# Estimates from a network trained on simulations for known or invented materials (not first-principles results)

ML-DFT-r2SCAN run on ZrCo2GeSi [I4mm] finished: Young's modulus = 250 GPa
ML-DFT-r2SCAN run on ScMg2ZrRh2Au2 [P-4m2] finished: width of hyperbolic range = 0.00 eV